Properties predicted by machine learning for possibly hypothetical materials (not simulated directly)

## IrOsSbTeSeS [Pca21]
ML-r²SCAN+rVV10 results
formation energy from the elements: -0.4 eV/atom

## PtIn2/AlSb(001) stack
ML-r²SCAN with HSE06 band edges results
remark: this method failed a lab check
electron injection barrier: 1.0 eV

## Hf2FeSb3 (001) surface [P-4m2]
ML-RPBE results
RPBE-calculated carbon adsorption energy ΔE_C*: 3.1 eV

## PoZnCl4 [I4/m]
ML-r²SCAN+rVV10 results
hole effective mass m_p*: 6 m_0

## Pd(001) on BeAl2O4(101) (olivine structure)
ML-r²SCAN+rVV10 with HSE06 band edges results
electron injection barrier: 5.2 eV

## YMgGa [Cmcm]
ML-r2SCAN meta-GGA results
plasma frequency ω_p: 3.7 eV

## Na2HgTe2 [Ibam]
ML-r²SCAN+rVV10 results
formation energy from the elements: -0.7 eV/atom

## Ca4Sc6Al2Ga4Bi3As [P1]
ML-r2SCAN meta-GGA results
bulk elastic modulus: 58 GPa

## Mn2Ir3Si (20-21) surface [P6_3/mmc]
ML-r2SCAN meta-GGA results
surface energy σ: 2.1 J/m²

## Ga(010) coating on Mg-terminated cubic perovskite-structured KMgF3(001)
ML-r²SCAN+rVV10 with HSE06 band edges results
electron injection barrier: 5.2 eV

## Rh2Al9 [P2_1/c]
ML-r2SCAN meta-GGA results
plasma frequency ω_p: 3.3 eV

## Sn7BiAtI14 [P6_3mc]
ML-HSE06 hybrid DFT results
estimated E_gap: 2.1 eV

## ZnInAsTe [R3m], Mg substituting for In, at the defect's most favorable μ limit
ML-r²SCAN+rVV10 with HSE06 band edges results
remark: further charges may be stable
formation energy (E_F = E_g/2): 0.5 eV

## Li4YZnP3 [R3m], (01-15) surface
ML-r²SCAN+rVV10 results
IP: 3.7 eV

## Ca6TiO8 [Fm-3m]
ML-HSE06 hybrid DFT results
estimated E_gap: 5.2 eV

## gold containing dissolved gallium at 900 kelvin
ML-r2SCAN meta-GGA results
free energy of grain boundary segregation: -0.3 eV

## Nb3In/α-Ga2O3(0001) stack
ML-r2SCAN meta-GGA results
interfacial energy γ: -0.5 J/m²

## Ru3BiZn4 [I4/mmm]
ML-DFT (PBEsol) results
electron-phonon resistivity at 300 K: 22 μΩ·cm

## film of CaCl2(010) on Ba2ZnN2(110)
ML-r²SCAN+rVV10 results
remark: this method failed a lab check
interface separation energy: 0.5 J/m²

## crystalline AlTaN2 on amorphous Al2O3
ML-r2SCAN meta-GGA results
remark: a learned potential made the glass
unrelaxed work of separation: 2.3 J/m²

## CsRb2NpO5 [Immm], (013) surface, from the bulk band edges
ML-r2SCAN meta-GGA results
IP: 3.9 eV

## CuGa14AlO24 [P1]
ML-HSE06 hybrid DFT results
estimated E_gap: 2.4 eV

## PdAuBi2 (10-12) surface [P-3m1]
an ML model of the study of adsorption in HSE06 (starting from r²SCAN's structures) results
HSE06-calculated oxygen adsorption energy ΔE_O: 1.8 eV

## La2Zn2Al [C2/c]
ML-r2SCAN meta-GGA results
estimated E_gap: 0.0 eV

## LaYTi2O7 [R3]
ML-r2SCAN meta-GGA results
remark: without LO-TO splitting
top zone-centre optical mode: 777 cm-1

## Co2MnCr3 (20-23) surface [P6_3/mmc]
ML-r2SCAN meta-GGA results
surface energy σ: 2.4 J/m²

## amorphous Al49As39Ti7Sc5 oxynitride with 30% N
an ML model of a learned potential results
ρ_mass: 3.7 g/cc

## a-SiO2/a-HfO2 interface with Th–Nb oxide interlayer (cation ratio 75:25)
ML-r2SCAN meta-GGA results
remark: a learned potential made the glass; this method failed a lab check; the HfO2 is largely crystalline
threshold voltage shift: -0.29 V

## BaSn3O4 [P-62c]
ML-r2SCAN meta-GGA results
static dielectric constant κ: 13

## non-crystalline Si0.61Mg0.31La0.08O1.326N0.216
ML-HSE06 hybrid DFT results
remark: a learned potential made the glass
estimated electronic band gap taking tail states into account: 4.7 eV

## AgInSiSe4 [I-4]
ML-r²SCAN+rVV10 results
hole effective mass m_p*: 1.2 m_0

## Sc3Rh4Se4 [Immm]
ML-r2SCAN meta-GGA results
plasma frequency ω_p: 2.7 eV